Estimates for ideal, clean interfaces

ML-predicted r2SCAN+rVV10 predicts that AgGaTe2(101) (I-42d) with a Ni3C(10-14) (R-3c) overlayer (remark: this method failed a lab check: work of separation) has an ideal work of separation of 2.4 J/m2.

ML-predicted r2SCAN+rVV10 gives I4/mmm NbPd3(101) on P4/nmm Ta2Se(001) an ideal work of separation of 1.9 J/m2.

ML-predicted r2SCAN+rVV10 predicts that BaTe(100) (Fm-3m) with a Ba3SnO(100) (Pm-3m) overlayer (remark: this method failed a lab check: work of separation) has an ideal work of separation of 0.7 J/m2.

ML-predicted r2SCAN+rVV10 predicts that FeSe2(101) (Pnnm) with a MgGeP2(001) (I-42d) overlayer has an ideal work of separation of 1.3 J/m2.

ML-predicted r2SCAN+rVV10 gives SrF2(111) (Fm-3m) with a Ti2InN(0001) (P63/mmc) overlayer (remark: this method failed a lab check: work of separation) an ideal work of separation of 0.7 J/m2.

ML-predicted r2SCAN+rVV10 predicts that GeSb2Te4(0001) (R-3m) with an Ag(110) (Fm-3m) overlayer (remark: this method failed a lab check: work of separation) has an ideal work of separation of 0.9 J/m2.

ML-predicted r2SCAN+rVV10 predicts that trigonal boria-structured B2O3(01−11) covered by Li(110) (remark: this method failed a lab check: a work of adhesion's change between two substrates) has an ideal work of separation of 1 J/m2.

ML-predicted r2SCAN+rVV10 gives MgCu2(111) (Fd-3m) with a Co2MnSn(100) (Fm-3m) overlayer an ideal work of separation of 3.5 J/m2.